Properties predicted by machine learning for materials that may not exist (not first-principles results):

| Compound | Symmetry | Method | E$_{onset}$ (direct absorption, α = 1/μm) [eV] |
|---|---|---|---|
| K$_{2}$NaBS$_{3}$ | C2 | ML-r2SCAN shifted to the HSE06 gap | 4.10 |